Surrogate-model predictions

crystal	space group	system	functional	remark	result
MgO	Fm-3m	Sc on Mg's site next to Zr on Mg's site	ML-estimated HSE06	shallow levels aren't counted	transition level above valence band (+3/+2) 4.22 eV
4H-SiC	P6₃mc, hexagonal	carbon-site oxygen next to interstitial potassium (O_C–Kᵢ)	ML-HSE06	shallow levels aren't counted	transition level above valence band (+3/+2) 1.15 eV
zinc-blende ZnS	F-43m	C on S's site next to C on S's site	surrogate HSE06	shallow levels aren't counted	transition level above valence band (+2/+1) 0.45 eV
ZB InP	-	indium-site arsenic next to indium-site sodium (AsIn–NaIn)	estimated HSE06	shallow levels aren't counted	transition level above valence band (0/-1) 1.15 eV
beta-Si₃N₄	-	nitrogen-site iodine next to silicon-site sodium (IN–NaSi)	estimated HSE06	shallow levels aren't counted	transition level above valence band (+1/0) 1.67 eV
h-BN	P6₃/mmc, hexagonal	nitrogen-site carbon next to boron-site magnesium (CN–MgB)	ML-estimated HSE06	shallow levels aren't counted	transition level above valence band (+2/+1) 0.45 eV
m-HfO₂	-	hafnium-site boron next to interstitial cobalt (B_Hf–Coᵢ)	estimated HSE06	shallow levels aren't counted	transition level above valence band (+2/+1) 1.9 eV
α-quartz SiO2	P3221	Br on O's site next to N on O's site	surrogate HSE06	shallow levels aren't counted	transition level above valence band (+2/+1) 0.55 eV
2H-MoS2	P63/mmc	Nb on Mo's site next to Zr on Mo's site	surrogate HSE06	shallow levels aren't counted	transition level above valence band (-2/-3) 0.57 eV
diamond (C)	-	substitutional sulfur impurity next to interstitial lithium (S_C–Liᵢ)	surrogate HSE06	shallow levels aren't counted	transition level above valence band (+3/+2) 0.65 eV
wurtzite BeO	P6₃mc, hexagonal	beryllium-site sodium next to interstitial copper (Na_Be–Cuᵢ)	ML-estimated HSE06	shallow levels aren't counted	transition level above valence band (0/-2) 8.06 eV
corundum (Al₂O₃)	-	aluminum-site germanium next to aluminum-site tin (GeAl–SnAl)	surrogate HSE06	shallow levels aren't counted	transition level above valence band (-2/-4) 7.93 eV
monoclinic ordered Hf₀.₅Zr₀.₅O₂	Pc, monoclinic	zirconium-site tungsten next to interstitial iron (W_Zr–Feᵢ), ordered alloy phase	ML-predicted HSE06	shallow levels aren't counted	transition level above valence band (+2/+1) 3.33 eV
α-quartz GeO₂	-	germanium-site hafnium next to germanium-site nickel (HfGe–NiGe)	ML-estimated HSE06	shallow levels aren't counted	transition level above valence band (0/-1) 2.66 eV
monoclinic Ga₂O₃	-	gallium-site phosphorus next to interstitial copper (P_Ga–Cuᵢ)	ML-predicted HSE06	shallow levels aren't counted	transition level above valence band (+1/-1) 4.14 eV
monoclinic ZrO2	P21/c	C on O's site next to interstitial Li	surrogate HSE06	shallow levels aren't counted	transition level above valence band (+5/+1) 2.72 eV
2H-WSe₂	-	selenium monovacancy next to interstitial potassium (V_Se–Kᵢ)	ML-estimated HSE06	shallow levels aren't counted	transition level above valence band (+1/0) 0.7 eV
diamond cubic Si	Fd-3m	vacancy of Si next to interstitial Cu	ML-estimated HSE06	shallow levels aren't counted	transition level above valence band (+1/0) 0.23 eV
wurtzite GaN	P63mc	interstitial H next to interstitial Ni	ML-predicted HSE06	shallow levels aren't counted	transition level above valence band (+1/-1) 2.82 eV
cubic ZnSe	-	zinc-site silicon next to interstitial lithium (Si_Zn–Liᵢ)	ML-estimated HSE06	shallow levels aren't counted	transition level above valence band (+3/+1) 1.47 eV
cubic In₂O₃	-	oxygen-site sulfur next to interstitial chromium (S_O–Crᵢ)	estimated HSE06	shallow levels aren't counted	transition level above valence band (+1/0) 2.47 eV
zincblende GaAs	-	antisite gallium on the arsenic sublattice next to interstitial nickel (Ga_As–Niᵢ)	surrogate HSE06	shallow levels aren't counted	transition level above valence band (0/-1) 0.76 eV
rutile SnO2	P42/mnm	Li on Sn's site next to Sc on Sn's site	ML-HSE06	shallow levels aren't counted	transition level above valence band (+1/0) 0.56 eV
zincblende Si₀.₅Ge₀.₅	-	germanium-site aluminum next to silicon-site gallium (AlGe–GaSi), ordered alloy phase	ML-predicted HSE06	shallow levels aren't counted	transition level above valence band (-1/-2) 0.4 eV
2H-AlN	-	interstitial chromium next to interstitial hydrogen (Crᵢ–Hᵢ)	ML-HSE06	shallow levels aren't counted	transition level above valence band (0/-1) 4.71 eV
cubic Sc2O3	Ia-3	interstitial Cl next to interstitial Ni	estimated HSE06	shallow levels aren't counted	transition level above valence band (+4/+3) 0.38 eV
zincite (ZnO)	-	zinc-site niobium next to zinc-site tin (NbZn–SnZn)	estimated HSE06	shallow levels aren't counted	transition level above valence band (+3/+2) 1.72 eV
rutile TiO2	P42/mnm	S on O's site next to interstitial Cu	surrogate HSE06	shallow levels aren't counted	transition level above valence band (+4/+2) 1.4 eV
hafnon (HfSiO₄)	-	hafnium-site iron next to interstitial hydrogen (Fe_Hf–Hᵢ)	surrogate HSE06	shallow levels aren't counted	transition level above valence band (+1/0) 0.98 eV
hexagonal La₂O₃	-	lanthanum-site germanium next to lanthanum-site tin (GeLa–SnLa)	estimated HSE06	shallow levels aren't counted	transition level above valence band (-4/-6) 5.14 eV